I4/m Nb5Se4(110) on Pa-3 PdAs2(100) / ML-r2SCAN+rVV10 / shortest interatomic distance across the interface: 2.55 Å
ordered Ba₀.₂₅Ca₀.₇₅Se in No. 194, at T = 300 K / ML-r2SCAN+rVV10 / median mean free path Λ of thermal energy carriers: 21.0 nm
Ba₃Pt₄Al₄ intermetallic in No. 217 / ML-r²SCAN / ε″ (interband, 1.25 eV): 21.8
strontium hafnium tin sulfide (SrHfSnS₅) in No. 12 / ML-r²SCAN / speed of sound (longitudinal): 4.06 km/s